Estimated by a model fitted to DFT

{"formula": "orthorhombic Si₂N₂O", "case": "tellurium diffusing interstitially, doubly negative", "xc": "ML-r²SCAN", "migration barrier [eV]": 1.03}
{"formula": "zinc-blende ZnS", "case": "bromine diffusing interstitially, singly positive", "xc": "ML-estimated HSE", "migration barrier [eV]": 0.71}
{"formula": "LiTaO3", "sg": "R3c", "case": "As migration by the interstitial mechanism, rhombohedral, charge +5", "xc": "ML-predicted r²SCAN", "migration barrier [eV]": 2.98}
{"formula": "SiO2", "sg": "P3221", "case": "Se migration by the vacancy mechanism, α-quartz, on O's site, paired with a vacancy of O, charge 0", "xc": "ML-predicted r²SCAN", "migration barrier [eV]": 4.89}